Estimates, from a fitted model

Working with Mg4Te3S [P-4m2]? Remember its ML-estimated lattice thermal conductivity is 7.2 W/(m K).